Surrogate-model predictions

* Se2 W1 in P6$_{3}$/mmc, diffusion of interstitial B, bulk 2H, 1+ charge state: ML-predicted r2SCAN migration barrier 1.11 eV
* β-Ga$_{2}$O$_{3}$, complex formed by interstitial vanadium and a Ca-for-Ga substitution: ML-predicted HSE06 binding energy (positive if they attract) (Ca_Ga(-1) + vanadium_i(+1) → Ca_Ga–vanadium_i(0)) 0.68 eV
* monoclinic HfO2 in P21/c, Al on Hf's site next to Sr on Hf's site: ML-estimated HSE06 (remark: shallow levels aren't counted) transition level below conduction band (-1/-3) 3.71 eV
* wurtzite ZnO in P63mc, Ga on Zn's site next to Sn on Zn's site: ML-HSE06 binding energy (positive if they attract) (Ga_Zn(+1) + Sn_Zn(+1) → Ga_Zn–Sn_Zn(+2)) -0.49 eV